In place of calculations or measurements, all entries below give a machine-learned model's estimate of what the named method would yield. Some random noise has been added.

What does surrogate HSE06 hybrid DFT give for the binding energy of a complex of one Hf atom adsorbed on the sheet and an added Cu atom on top of the layer at nearest-neighbour separation in monolayer MoSe2 (remark: all defects neutral)? 2.21 eV.
We report the surrogate r2SCAN meta-GGA interfacial segregation energy (energy at the preferred interface site, taking the semiconductor interior as zero) for a single Na interstitial at the boundary between Si(111) and a film of TiAl3 (remark: an idealized interface) as about -2.50 eV.
Checked the surrogate HSE06 hybrid DFT E_bind (positive = bound) for neutral pair from neutral constituents for Pt on Ge's site next to interstitial F in zinc-blende SiGe (F-43m, an ordered alloy) and got about 0.79 eV.
Estimated E_bind for neutral defects (energy released on pairing) for Ru on Si's site next to interstitial Mn in zinc-blende SiGe (F-43m, an ordered alloy) (surrogate HSE06 hybrid DFT): about 1.6 eV.
This section concerns one Bi atom in place of a host Si atom at the junction of Ta5Si3 (relaxed from COD 1528331) and Si(111) (remark: an idealized interface), whose interface segregation energy in surrogate r2SCAN meta-GGA is -0.5 eV.
If surrogate HSE06 hybrid DFT is used for S_Ge-Ga_Si in zinc-blende Si0.5Ge0.5 (compositionally ordered alloy), the resulting binding energy (positive if they attract) (between neutral defects) is 1.92 eV.
